Estimates, from a fitted model

Columns: ML-estimated temperature of fusion [K]; ML-estimated volume per atom [Å³ per atom]; ML-estimated highest phonon frequency [cm⁻¹]
Gd0.99Er0.01 | 1540 33.3 114
BiF$_4$Rb | 904 17.17 416
I$_6$PbRb$_4$ | 780 46.3 110
BeCa | 1191 23.3 418
ErNb$_2$Rb$_3$S$_{11}$ | 1093 26.7 491
Gd2.99Nd0.01Ga5O12 | 2042 11.86 751
CaCr$_5$Cu$_3$O$_{16}$ | 1166 12.95 890
K$_2$S$_3$Si [Cmc2$_1$, orthorhombic] | 961 27.0 616
Cl$_3$F$_9$K$_2$Zr | 471 17.98 649
Cl$_6$FeK$_3$ | 754 27.5 299
P$_6$Pt$_3$Rh$_3$Si | 1446 14.82 538
Al2GeSe5 | 1197 25.3 401
CdTe$_3$Tl$_4$ | 886 31.5 135
Al$_2$CuITe$_3$ | 1169 30.6 340
As$_2$Ni$_3$ | 1267 13.18 287
NbTe | 1876 21.6 233
Al$_5$FeZn$_6$ | 948 15.06 345
PbGa7I3 [Pnma] | 616 27.7 214
K2Hg3(SnTe4)2 | 762 34.8 202
F$_6$K$_3$Sc | 1269 17.24 506
ClISn | 536 31.5 219
Fe$_2$Mn$_2$O$_7$ | 1561 10.10 714
I$_{12}$ScYb$_3$ | 959 41.1 196
Ti$_{0.97}$In$_{0.03}$ | 1757 17.67 242